Approximate values from a learned model for known or invented materials:

Co(0001)/aluminium diboride-structured YB₂(10−11) by ML-r2SCAN+rVV10 (remark: this method failed a lab check) -> work of separation (WoS) 3.30 J/m²
Pb(111)/Ti-terminated 211 MAX-structured Ti₂GaC(0001) by ML-r2SCAN+rVV10 (remark: this method failed a lab check) -> work of separation (WoS) 2.79 J/m²
Cu(111) on BP(110) (zinc blende structure) by ML-r2SCAN+rVV10 (remark: this method failed a lab check) -> work of separation (WoS) 2.36 J/m²
NiAl(110)/berlinite-structured AlPO₄(10−12) by ML-r2SCAN+rVV10 (remark: this method failed a lab check) -> work of separation (WoS) 0.47 J/m²
Pt(001)/rock salt-structured BaO(110) by ML-r2SCAN+rVV10 (remark: this method failed a lab check) -> work of separation (WoS) 1.76 J/m²
CuPd(110) on SrF2(111) (fluorite structure) by ML-r2SCAN+rVV10 (remark: this method failed a lab check) -> work of separation (WoS) 0.56 J/m²
Pb(111)/C-terminated antiperovskite-structured Ti₃AlC(001) by ML-r2SCAN+rVV10 (remark: this method failed a lab check) -> work of separation (WoS) 1.49 J/m²
CuZn(110)/X1 oxyorthosilicate-structured La₂SiO₅(−101) by ML-r2SCAN+rVV10 (remark: this method failed a lab check) -> work of separation (WoS) 0.86 J/m²